## tetragonal Au4 Ba2 Mg1 Si3 [P-4m2]
ML-r²SCAN results
R(550 nm): 52.6 %

## trigonal Co2 Pd1 Ru1 Sc2 Sr2 [P-3m1]
ML-r²SCAN results
R(550 nm): 49.9 %

## hexagonal Co1 Ge2 Pd3 Zr3 [P-62m]
ML-r²SCAN results
R(550 nm): 50.2 %

## tetragonal Ca1 Ga2 [I41/amd]
ML-r²SCAN results
R(550 nm): 53.0 %

## trigonal Ba2 Ge3 Hf1 Sn2 [P3m1]
ML-r²SCAN results
R(550 nm): 46.2 %

## tetragonal Al1 Au4 Pd4 [I4/mmm]
ML-r²SCAN results
R(550 nm): 58.4 %

## tetragonal ordered SrMg4Al1.5Ga1.5CuPd [P4mm]
ML-r²SCAN results
R(550 nm): 62.3 %

## orthorhombic Ca1 In2 Si2 [Cmcm]
ML-r²SCAN results
R(550 nm): 59.8 %

## tetragonal As1 Bi2 Cu1 [P4/mmm]
ML-r²SCAN results
R(550 nm): 78.5 %

## monoclinic Ge2 Mo4 Ru1 W2 [C2/m]
ML-r²SCAN results
R(550 nm): 58.4 %

## tetragonal Cu2 Pd1 Pt1 [P-4m2]
ML-r²SCAN results
R(550 nm): 62.1 %

## monoclinic Mg2 N5 S3 Ti1 Y9 [P21/m]
ML-r²SCAN results
R(550 nm): 35.1 %

## orthorhombic F1 Pt1 Sr4 [Cmcm]
ML-r²SCAN results
R(550 nm): 52.1 %

## monoclinic Au5 Cu2 Ge5 [C2/m]
ML-r²SCAN results
R(550 nm): 68.6 %

## tetragonal Co2 Pt2 Rh3 Ti2 Y9 [I4/mmm]
ML-r²SCAN results
R(550 nm): 48.7 %

## Rh5AuSn4 [P4/mmm]
ML-r²SCAN results
R(550 nm): 50.4 %

## tetragonal P7 Si2 Sn1 [I4/mmm]
ML-r²SCAN results
R(550 nm): 39.8 %

## orthorhombic Ba1 Mg1 N1 Sr1 [Immm]
ML-r2SCAN+rVV10 results
R(550 nm): 29.5 %

## HfTiNi [Ima2]
ML-r²SCAN results
R(550 nm): 57.1 %

## rhombohedral Au4 In1 Mg2 Te1 [R-3m]
ML-r²SCAN results
R(550 nm): 69.5 %

## tetragonal Al1 O18 Rh2 Ta9 [P4mm]
ML-r²SCAN results
R(550 nm): 26.8 %

## orthorhombic Mn1 Si1 U1 [Pnma]
ML-r²SCAN results
R(550 nm): 51.4 %

## Sn6GeTe3Se2 [C2/m]
ML-r2SCAN+rVV10 results
R(550 nm): 71.4 %

## tetragonal Ba2 In3 Si10 Ta3 [P4/mbm]
ML-r²SCAN results
R(550 nm): 51.3 %